Estimated by a model fitted to DFT

HfC(100) covered by RuO2(101) was studied in estimated r²SCAN+rVV10, where its separation work equals 2 J/m2. PdSi(011) covered by Pt2Si3(0001) was studied in estimated r²SCAN+rVV10, where its separation work equals 2.43 J/m2. Within estimated r²SCAN+rVV10, WO3(001) covered by SnO(001) is found to have a separation work of 0.56 J/m2. Pd4S(001) covered by HoHg(100) was studied in estimated r²SCAN+rVV10, where its separation work equals 4.4 J/m2. Within estimated r²SCAN+rVV10, Fm-3m ScN(100) on R-3c TeO3(01-12) is found to have a separation work of 2.17 J/m2. Fm-3m MgO(100) on P-43m Cu3TaTe4(100) was studied in estimated r²SCAN+rVV10, where its separation work equals 0.61 J/m2. YAg(100) covered by Li(111) was studied in estimated r²SCAN+rVV10, where its separation work equals 1.67 J/m2. Within estimated r²SCAN+rVV10, BaZrN2(001) covered by Li(111) (remark: this method failed a lab check: work of separation) is found to have a separation work of 0.88 J/m2. fluorite-structured CeO2(110) covered by Sn(100) was studied in estimated r²SCAN+rVV10 (remark: this method failed a lab check: a work of adhesion's change between two substrates), where its ideal work of separation (W_sep) equals 1.03 J/m2. CuScO2(10-10) covered by bcc W(110) was studied in estimated r²SCAN+rVV10 (remark: this method failed a lab check: work of separation), where its separation work equals 1.77 J/m2. Ba4Sb2O(101) covered by CeO2(110) was studied in estimated r²SCAN+rVV10, where its separation work equals 0.98 J/m2. Within estimated r²SCAN+rVV10, CdP2(110) covered by monoclinic HfZrO4(10-2) [ferroelectric hafnia (210)] is found to have a separation work of 1.09 J/m2. Nd2O2Te(103) covered by bcc W(110) was studied in estimated r²SCAN+rVV10 (remark: this method failed a lab check: work of separation), where its separation work equals 1.78 J/m2. CuGaSe2(101) covered by hexagonal Co(0001) was studied in estimated r²SCAN+rVV10 (remark: this method failed a lab check: work of separation), where its separation work equals 1.85 J/m2. Within estimated r²SCAN+rVV10, Ca2SnO4(101) covered by Ge(110) is found to have a separation work of 1.02 J/m2. BeF2(10-11) covered by Pd3S(110) was studied in estimated r²SCAN+rVV10 (remark: this method failed a lab check: work of separation), where its separation work equals 0.54 J/m2.